Machine-learning estimates, not calculations

We ran ML-HSE06 on titanium incorporated on the gallium sublattice next to a potassium interstitial in beta-gallium oxide [C2/m] and found that its binding energy (isolated defects minus complex) for neutral pair from neutral constituents is 0.07 eV.

When lanthanum incorporated on the aluminum sublattice next to lithium incorporated on the aluminum sublattice in corundum (alumina) is calculated with surrogate HSE06 (remark: shallow levels aren't counted), the (0/1-) charge transition level above the VBM is 1.71 eV.

We ran ML-predicted HSE06 on magnesium incorporated on the silicon sublattice next to a fluorine interstitial in hafnon (hafnium silicate) and found that its binding energy (isolated defects minus complex) for Mg(Si)²⁻ + Fᵢ⁰ -> (Mg(Si)-Fᵢ)²⁻ is 0.92 eV.

When zirconium-vacancy-assisted migration of zirconium-site zinc in monoclinic zirconia (q = -4) is calculated with ML-predicted r2SCAN, the migration barrier is 2.59 eV.

We ran surrogate HSE06 on Zn on Si's site next to interstitial Fe in 4H-SiC [P63mc] (remark: shallow levels aren't counted) and found that its (1+/0) charge transition level above the VBM is 0.14 eV.

When hafnium incorporated on the gallium sublattice next to the gallium self-interstitial in wurtzite gallium nitride is calculated with ML-predicted HSE06 (remark: shallow levels aren't counted), the (2+/0) charge transition level above the VBM is 2.83 eV.

We ran ML-predicted HSE06 on sulfur incorporated on the oxygen sublattice next to tungsten incorporated on the hafnium sublattice in HfZrO₄ (HZO) [Pc] (atomically ordered alloy) and found that its binding energy (isolated defects minus complex) for S(O)⁴⁺ + W(Hf)²⁺ -> (S(O)-W(Hf))⁶⁺ is -0.71 eV.

When a cobalt interstitial next to a hydrogen interstitial in h-boron nitride is calculated with estimated HSE06, the binding energy (isolated defects minus complex) for neutral pair from neutral constituents is 4.1 eV.

When ruthenium interstitial migration in rhombohedral yttrium oxyfluoride (q = +2) is calculated with estimated r2SCAN, the migration barrier is 2.17 eV.

We ran surrogate HSE06 on a vacancy on the silicon sublattice next to a potassium interstitial in low quartz (silica) and found that its binding energy (isolated defects minus complex) for V(Si)⁴⁻ + Kᵢ¹⁺ -> (V(Si)-Kᵢ)³⁻ is 5.21 eV.

When nitrogen interstitial migration in bixbyite yttrium oxide (q = +1) is calculated with ML-r2SCAN, the migration barrier is 1.63 eV.

When carbon incorporated on the oxygen sublattice next to sodium incorporated on the tin sublattice in rutile tin dioxide [P4₂/mnm] is calculated with ML-estimated HSE06 (remark: shallow levels aren't counted), the (1+/1-) charge transition level above the VBM is 2.37 eV.

We ran ML-estimated HSE06 on Mo on Ga's site next to Zr on Ga's site in CuAu-I ordered InGaAs2 [P-4m2] (an ordered alloy) and found that its binding energy (isolated defects minus complex) for EF at the VBM is -0.17 eV.

When Ca on Si's site next to Se on O's site in Si2N2O [Cmc21] is calculated with ML-estimated HSE06, the binding energy (isolated defects minus complex) for Ca(Si)⁰ + Se(O)⁰ -> (Ca(Si)-Se(O))⁰ is 2.54 eV.

We ran surrogate HSE06 on gallium interstitial migration in β-silicon nitride (q = 0) and found that its migration barrier is 0.27 eV.

We ran ML-estimated r2SCAN on beryllium interstitial migration in zinc-blende aluminum arsenide (q = +2) and found that its migration barrier is 0.46 eV.

When P on Hf's site next to S on O's site in monoclinic HfO2 [P21/c] is calculated with surrogate HSE06 (remark: shallow levels aren't counted), the (7+/5+) charge transition level above the VBM is 0.58 eV.

We ran ML-HSE06 on tin incorporated on the indium sublattice next to titanium incorporated on the indium sublattice in InGaZnO₄ (IGZO) [P2/m] (atomically ordered alloy) and found that its binding energy (isolated defects minus complex) for neutral pair from neutral constituents is -0.31 eV.

When manganese interstitial migration in bixbyite scandium oxide (q = +3) is calculated with ML-predicted r2SCAN, the migration barrier is 1.26 eV.

When Li migration by the vacancy mechanism in BAs [F-43m] (zinc-blende, on B's site, paired with a vacancy of B, charge +1) is calculated with surrogate HSE06, the migration barrier is 3.2 eV.

When oxygen-vacancy-assisted migration of oxygen-site selenium in wurtzite zinc oxide (q = +2) is calculated with ML-predicted HSE06, the migration barrier is 1.84 eV.

When Be on Al's site next to Cd on Al's site in wurtzite AlN [P63mc] is calculated with ML-HSE06, the binding energy (isolated defects minus complex) for Be(Al)¹⁻ + Cd(Al)¹⁻ -> (Be(Al)-Cd(Al))²⁻ is -0.45 eV.

We ran ML-predicted HSE06 on carbon incorporated on the oxygen sublattice next to silicon incorporated on the lanthanum sublattice in hexagonal lanthanum oxide and found that its binding energy (isolated defects minus complex) for EF at the CBM is 0.94 eV.

We ran ML-predicted HSE06 on nitrogen incorporated on the sulfur sublattice next to a manganese interstitial in 2H-molybdenum disulfide (remark: shallow levels aren't counted) and found that its (1+/0) charge transition level above the VBM is 1.26 eV.